# A fitted model's guesses (not calculations)

[ML-r²SCAN] Al2HfO5 (space group Cmcm): averaged LO-phonon energy E_LO = 81.3 meV
[ML-r2SCAN+rVV10] FeH18HgIn5N4P6Sb2 (space group P-1): d ln M/d ln V = 0.27
[ML-r²SCAN] MnPd5SnZn2Zr2 (space group I-4): rms band velocity at the Fermi level = 3.57 ×10⁵ m/s
[ML-r²SCAN] CrNi6Zn (space group P4/mmm): interband imaginary permittivity ε″ at 1.5 eV = 53.7
[ML-r²SCAN] AsMnNi5PdTi3 (space group P-6m2): bulk modulus divided by modulus of rigidity = 2.57
[ML-r²SCAN] Al2CaPd2 (space group P4/nmm): modulus of hydrostatic compression = 95 GPa
[ML-r²SCAN] Sr2Ru4Ga3 (space group Cmce): σ_abs/V for a small spherical nanoparticle in water at λ = 700–1350 nm = 4.46 μm²/μm³
[ML-r2SCAN+U] Fe2Ge8O19 (space group P-1): energetic preference for ferromagnetism over the lowest-lying alternative ordering = -14 meV per magnetic atom
[ML-r²SCAN] Sc2NiPt2Si2 (space group Pbam): interband imaginary permittivity ε″ at 2 eV = 22.2
[ML-r2SCAN + SOC] K2Ga3HgBr6Cl4 (space group C2/c): coefficient α of the linear-in-k spin splitting in the conduction band = 0.0000 eV Å
[ML-r²SCAN] Co2IrRhTa2Ti2 (space group P4/mmm): real part of the dielectric function at 633 nm = 7.4
[ML-r²SCAN] Bi2BrLaO4 (space group P4/mmm): Frohlich constant for electrons = 1.54